Estimates, from a fitted model

# ML-estimated band gap [eV]; ML-estimated melting point [K]
Pb$_{0.17}$Sr$_{0.83}$S: 2.72 1919
AlGe$_{0.99}$Si$_{0.01}$: 0.89 804
Lu$_{0.96}$Sm$_{0.04}$VO$_{4}$: 3.76 2046
Ba$_{1.75}$Rb$_{0.25}$AgSi$_{3}$: 0.43 1361
Ag2 Cd1 Eu1 Ge1 S5: 2.15 1196
N1 Se6 Te2 Y1: 1.25 786
As$_{0.1}$P$_{0.9}$ (Cmce, orthorhombic): 0.25 889
Ga1.58In0.42O3: 4.25 2004
As1 Cu2 O7 P1: 3.13 1203
As1 Te2 (Pnma, orthorhombic): 0.54 647
K0.66Cs0.34Br: 6.93 926
K2SnAs1.85P0.15S6: 1.94 772
Cr1 K2 S4: 1.58 850
Fe1 P15: 0.63 1003
B1 Li1 Se2: 3.42 1029
Ba2HoNbO6: 3.80 2732
La$_{0.2}$Nd$_{0.8}$Cu$_{0.4}$Te$_{2}$: 0.59 1530
In5 K1 Se12 Zn4: 1.94 1211
RbBi$_{0.96}$Al$_{0.04}$Se$_{2}$ (R-3m, rhombohedral): 0.92 1078
SnSe$_{0.5}$S$_{0.5}$ (Pnma, orthorhombic): 0.96 1069
CsTbSe2: 2.93 1716
La2 O6 Si1 Zn1 (P2$_{1}$/c, monoclinic): 5.07 1860
Al2 Cd1 Co1 S7 Sc1: 2.07 1410
Al0.28Ga0.72CuO2: 2.64 1715
Ag1 Al1 P2 Se6: 2.15 930
NaPt2Se3: 1.27 1048
K0.08Rb1.92ReCl6: 2.16 836
As2 Fe1 O7 Sr1: 2.81 1335
Zn6O5Cl2: 3.65 1439
Ge4 Te3: 0.63 753
Cd1 F8 Fe2: 3.68 980
Eu2CBr2O2: 2.50 1120